Estimates, from a fitted model

Columns: ML-estimated formation enthalpy [eV/atom]; ML-estimated volume per atom [Å³]
PaPt13 is -0.25 16.10
Li15.4348U0.9852Ge4 is -0.36 16.60
PaO4 is -3.06 13.64
PuS2 is -1.86 20.7
SrPuO3 is -3.45 15.48
USi is -0.44 20.2
ThPt2 is -1.21 20.3